Estimates for ideal, clean interfaces

When Cmcm SrSn(010) on F-43m BN(110) is calculated with ML-estimated r2SCAN+rVV10 (remark: this method failed a lab check: work of separation), the work per unit area to separate the interface into two free surfaces is 0.88 J m⁻². We ran ML-estimated r2SCAN+rVV10 on tetragonal Nb5Si3 (110) with a hexagonal BaAg5 (0001) overlayer and found that its work per unit area to separate the interface into two free surfaces is 2.46 J m⁻². We ran ML-estimated r2SCAN+rVV10 on cubic CaF2 (111) with a cubic CsHgF3 (100) overlayer and found that its work per unit area to separate the interface into two free surfaces is 0.59 J m⁻². We ran ML-estimated r2SCAN+rVV10 on cubic Pt (111) with a cubic NbIr3 (111) overlayer and found that its work per unit area to separate the interface into two free surfaces is 5.38 J m⁻². We ran ML-estimated r2SCAN+rVV10 on Pmmn Cu3Ge(100) on P63/mcm Ta5N6(0001) and found that its work per unit area to separate the interface into two free surfaces is 2.51 J m⁻². We ran ML-estimated r2SCAN+rVV10 on cubic SrTiO3 (110) with a tetragonal Ni2B (101) overlayer (remark: this method failed a lab check: work of separation) and found that its work per unit area to separate the interface into two free surfaces is 1.42 J m⁻². We ran ML-estimated r2SCAN+rVV10 on C2/m Nb2Se(001) on P4/mmm NbIr(101) and found that its work per unit area to separate the interface into two free surfaces is 2.12 J m⁻². We ran ML-estimated r2SCAN+rVV10 on hexagonal MoP (10-11) with an orthorhombic Ag3Sn (021) overlayer and found that its work per unit area to separate the interface into two free surfaces is 2.3 J m⁻².